Machine-learning estimates, not calculations

[ML-predicted DFT-HSE06] 4H-SiC (P63mc), Sc on C's site next to Zn on Si's site: binding energy of the complex ((Sc(C)-Zn(Si))^2+ from Sc(C)^2+ + Zn(Si)^0, positive = bound) = 2.6 eV
[ML-predicted DFT-HSE06] h-BN (P6_3/mmc, hexagonal), chlorine at the nitrogen position next to a chlorine interstitial (remark: shallow levels aren't counted): ε(0/−) − E_v = 4.92 eV
[surrogate DFT-HSE06] monoclinic HfO2, fluorine at the oxygen position next to niobium at the hafnium position (remark: shallow levels aren't counted): ε(2+/+) − E_v = 3.39 eV
[ML-estimated DFT-HSE06] wurtzite GaN (P63mc), Sn on Ga's site next to Sr on Ga's site: binding energy of the complex (p-type limit, E_F = E_v, positive = bound) = -0.11 eV
[surrogate DFT-HSE06] monoclinic ZrO2 (P2_1/c, monoclinic), aluminum at the zirconium position next to phosphorus at the zirconium position: binding energy of the complex (E_F = E_v + E_g/2, positive = bound) = 0.75 eV
[ML-predicted DFT-HSE06] β-Si3N4 (P6_3/m, hexagonal), magnesium at the silicon position next to zirconium at the silicon position: binding energy of the complex (neutral pair from neutral constituents, positive = bound) = 0.55 eV
[surrogate DFT-r2SCAN] Si (Fd-3m, cubic), vacancy-assisted diffusion of substitutional chromium on silicon sites, diamond-cubic, q=-2: migration barrier = 1.64 eV
[ML-DFT-r2SCAN] Ge (Fd-3m), P migration by the interstitial mechanism, diamond-cubic, charge -1: migration barrier = 0.66 eV
[ML-DFT-HSE06] alpha-Al2O3 (R-3c, rhombohedral), cobalt interstitial next to a chromium interstitial (remark: shallow levels aren't counted): ε(5+/4+) − E_v = 1.16 eV
[surrogate DFT-HSE06] HfZrO4 (Pc, monoclinic), gallium at the hafnium position next to indium at the hafnium position, ordered alloy: binding energy of the complex ((Ga(Hf)-In(Hf))^0 from Ga(Hf)^0 + In(Hf)^0, positive = bound) = 0.84 eV
[ML-DFT-HSE06] alpha-quartz SiO2, barium at the silicon position next to cadmium at the silicon position: binding energy of the complex ((Ba(Si)-Cd(Si))^3- from Ba(Si)^- + Cd(Si)^2-, positive = bound) = -0.43 eV